Surrogate-model predictions

monoclinic HfO2, complex of a V_Hf vacancy and an extra, interstitial N atom by ML-predicted HSE06 → binding energy of the -5 complex -0.01 eV
bixbyite Sc2O3, nearest-neighbour pair of substitutional Ta on the Sc site and the V_O defect by estimated HSE06 → pair binding energy for a Fermi level at the conduction band's bottom 0.99 eV
HfZrO4 (Pc), Ga_Hf-In_Hf complex, an ordered alloy by ML-estimated HSE06 → binding energy for all-neutral constituents 0.84 eV
2H-WSe2 (P63/mmc), tungsten vacancy beside a K_W substitution by ML-estimated HSE06 → binding energy (positive if they attract) (between neutral defects) 3.13 eV
tetragonal SrTiO3 (I4/mcm), one H atom in an interstitial position as a nearest neighbour of the Cl_O substitutional defect by surrogate HSE06 → pair binding energy (Cl_O(+1) + H_i(+1) → Cl_O–H_i(+2)) -0.08 eV
monoclinic ZrO2, N at a site normally held by O immediately neighbouring one Ba atom in place of a host Zr atom by ML-estimated HSE06 → binding energy of the +2 complex 2.72 eV
diamond cubic Si, Pt atom occupying a Si site paired with an extra, interstitial Ni atom by ML-HSE06 → binding energy (positive if they attract) (Fermi level at the conduction band's bottom) 0.55 eV
wurtzite AlN, Br on the N site paired with a N vacancy by ML-estimated HSE06 → binding energy of the complex formed via Br_N(0) + v_N(0) → Br_N–v_N(0) 1.79 eV
zinc-blende InP (F-43m), Al_In-Ni_i pair by estimated HSE06 → neutral-state association energy 0.13 eV
4H-SiC, Ag_C substitutional defect in the first coordination shell of Be substituting for Si by ML-estimated HSE06 → pair binding energy (Ag_C(+2) + Be_Si(0) → Ag_C–Be_Si(+2)) 3.39 eV
zinc-blende SiGe (F-43m), vacant Ge site beside a H_Si substitution, an ordered alloy by ML-estimated HSE06 → complex binding energy, H_Si(-2) + v_Ge(-1) → H_Si–v_Ge(-3) 0.71 eV
zinc-blende GaP (F-43m), complex of Cr at an interstitial site and Hf at a site normally held by Ga at nearest-neighbour separation by surrogate HSE06 → reaction energy gain for Hf_Ga(+1) + Cr_i(0) → Hf_Ga–Cr_i(+1) 0.37 eV
α-quartz GeO2 (P3121), nearest-neighbour configuration of the Ge monovacancy and Cl on the O sublattice by ML-HSE06 → binding energy (positive if they attract) (Cl_O(+1) + v_Ge(-1) → Cl_O–v_Ge(0)) 4.48 eV
InGaZnO4 (P2/m), Be on Zn's site next to Fe on In's site, an ordered alloy by ML-HSE06 → binding energy in the neutral charge state -0.02 eV
c-In2O3, one S atom in place of a host O atom immediately neighbouring one Si atom in place of a host In atom by estimated HSE06 → binding energy associated with S_O(0) + Si_In(+1) → S_O–Si_In(+1) 0.58 eV
rutile SnO2, Si on Sn's site next to interstitial Cl by surrogate HSE06 → Fermi-level-dependent binding energy at the conduction band's bottom 0.78 eV
zinc-blende GaAs, Br substituting for As paired with interstitial Mn by estimated HSE06 → pair binding energy at total charge +3 -0.44 eV
α-Al2O3, C_O-Fe_Al complex by ML-estimated HSE06 → association energy for C_O(+6) + Fe_Al(0) → C_O–Fe_Al(+6) 0.63 eV
zinc-blende CdTe, complex of bromine in place of one tellurium atom and interstitial manganese by estimated HSE06 → binding energy (positive if they attract) (between neutral defects) 0.34 eV
wurtzite GaN, Re_Ga-Ga_i complex by ML-HSE06 → complex binding energy, Re_Ga(+1) + Ga_i(+2) → Re_Ga–Ga_i(+3) 0.82 eV
CuAu-type InGaAs2, single H interstitial in the first coordination shell of a single Ba atom replacing In, an ordered alloy by ML-estimated HSE06 → binding energy (positive if they attract) (Ba_In(-1) + H_i(+1) → Ba_In–H_i(0)) 0.71 eV
bixbyite Y2O3, Cu on the Y sublattice and the Sr-on-Y substitution side by side by ML-predicted HSE06 → binding energy (positive if they attract) (Cu_Y(-2) + Sr_Y(-1) → Cu_Y–Sr_Y(-3)) -0.23 eV
molybdenite (MoS2) (P63/mmc), nearest-neighbour pair of the H_i defect and Al substituting for Mo by ML-HSE06 → binding energy of the pair in charge state 0 0.84 eV
beta-Si3N4, Li_Si-Ti_Si pair by estimated HSE06 → complex binding energy with E_F at the valence band's top 0.52 eV